Approximate values from a learned model (not simulated directly)

[ML-r2SCAN+rVV10 with HSE06 band edges] film of fcc Co(100) on CdAs2O6(10-11), lattice match 3 (remark: this method failed a lab check): φBn = 0.6 eV
[ML-r2SCAN+rVV10 with HSE06 band edges] film of Y2C(0001) on InGaAs2(112) [zincblende (110)] (remark: this method failed a lab check): φBn = -0.1 eV